Surrogate-model predictions

MgBr2(0001) [P-3m1] covered by Co2MnSi(111) [Fm-3m] by ML-r²SCAN+rVV10 (remark: this method failed a lab check: work of separation) => W_sep 0.5 J m-2
Ta5Si3(110) [I4/mcm] covered by Pd5B2(100) [C2/c] by ML-r²SCAN+rVV10 => W_sep 4.2 J m-2
CuInSe2(103) [I-42d] covered by AlB2(0001) [P6/mmm] by ML-r²SCAN+rVV10 (remark: this method failed a lab check: work of separation) => W_sep 1.3 J m-2
ZnTiO3(10-14) [R-3] covered by TiO2(101) [I41/amd] by ML-r²SCAN+rVV10 => W_sep 0.9 J m-2
ZnGa2O4(110) [Fd-3m] covered by Ni3Ge(110) [Pm-3m] by ML-r²SCAN+rVV10 (remark: this method failed a lab check: work of separation) => W_sep 2 J m-2
Immm Nb3B4(001) on C2/c Y2GeO5(20-1) by ML-r²SCAN+rVV10 (remark: this method failed a lab check: work of separation) => W_sep 2.3 J m-2
Ta(110) [Im-3m] covered by Ti2O(0001) [P-3m1] by ML-r²SCAN+rVV10 => W_sep 4.7 J m-2
InP(110) [F-43m] covered by ZrC(100) [Fm-3m] by ML-r²SCAN+rVV10 (remark: this method failed a lab check: work of separation) => W_sep 1 J m-2
BaO2(110) [I4/mmm] covered by SrAs(10-10) [P-62m] by ML-r²SCAN+rVV10 => W_sep 0.7 J m-2
ZrO2(110) [Pca21] covered by TaP(103) [I41md] by ML-r²SCAN+rVV10 (remark: this method failed a lab check: work of separation) => W_sep 1.5 J m-2
CoGa(110) [Pm-3m] covered by CuAl(001) [C2/m] by ML-r²SCAN+rVV10 => W_sep 2.9 J m-2
Pnma Cr3C2(101) on F-43m AlAs(110) by ML-r²SCAN+rVV10 (remark: this method failed a lab check: work of separation) => W_sep 2.3 J m-2